Properties predicted by machine learning for known or invented materials.

We ran ML-r2SCAN+rVV10 on cubic sodium(100) covered by hexagonal SrPd₅(112̄1) (remark: this method failed a lab check) and found that its work of separation per unit area is 1.8 J/m². We ran ML-r2SCAN+rVV10 on cubic scandium oxide (110) covered by cubic yttrium sesquicarbide (110) (remark: this method failed a lab check) and found that its work of separation per unit area is 1.8 J/m². When tetragonal zirconium silicon sulfide (001) covered by cubic TiRe(111), lattice match 2 is calculated with ML-r2SCAN+rVV10 (remark: this method failed a lab check), the work of separation per unit area is 2.5 J/m². We ran ML-r2SCAN+rVV10 on orthorhombic Pb₂OClF(010) covered by orthorhombic zirconia(110) (remark: this method failed a lab check) and found that its work of separation per unit area is 0.7 J/m². We ran ML-r2SCAN+rVV10 on trigonal praseodymium oxyselenide (0001) covered by tetragonal NbPd₃(112) (remark: this method failed a lab check) and found that its work of separation per unit area is 1.8 J/m². When I4/mmm In(101) on R-3m TlBiTe2(0001) is calculated with ML-r2SCAN+rVV10 (remark: this method failed a lab check), the work of separation per unit area is 0.5 J/m². When Fm-3m SrO(100) on Fm-3m KCl(100) is calculated with ML-r2SCAN+rVV10 (remark: this method failed a lab check), the work of separation per unit area is 0.3 J/m². We ran ML-r2SCAN+rVV10 on orthorhombic palladium monogermanide (101) covered by cubic magnesium oxide (100) (remark: this method failed a lab check) and found that its work of separation per unit area is 0.8 J/m². When tetragonal barium titanate (110) covered by hexagonal titanium(0001), lattice match 2 is calculated with ML-r2SCAN+rVV10 (remark: this method failed a lab check), the work of separation per unit area is 2.7 J/m². When P3121 BaZnO2(01-12) on Pm-3m YPt3(111) is calculated with ML-r2SCAN+rVV10 (remark: this method failed a lab check), the work of separation per unit area is 2.1 J/m². When hexagonal beryllium oxide (112̄0) covered by hexagonal InGaO₃(0001) is calculated with ML-r2SCAN+rVV10 (remark: this method failed a lab check), the work of separation per unit area is 1.1 J/m². We ran ML-r2SCAN+rVV10 on cubic nickel monoaluminide (110) covered by orthorhombic AgCu₂PS₄(110) (remark: this method failed a lab check) and found that its work of separation per unit area is 1.1 J/m². We ran ML-r2SCAN+rVV10 on orthorhombic molybdenum trioxide (100) covered by hexagonal potassium phosphide (101̄0) (remark: this method failed a lab check) and found that its work of separation per unit area is 1.1 J/m². We ran ML-r2SCAN+rVV10 on monoclinic yttrium disilicate (110) covered by hexagonal manganese antimonide (101̄0) (remark: this method failed a lab check) and found that its work of separation per unit area is 0.4 J/m². We ran ML-r2SCAN+rVV10 on Im-3m Na(100) on I-42d SiO2(100) (remark: this method failed a lab check) and found that its work of separation per unit area is 2.1 J/m². We ran ML-r2SCAN+rVV10 on P4/nmm NdOCl(001) on Cmcm YSi(010) (remark: this method failed a lab check) and found that its work of separation per unit area is 0.7 J/m².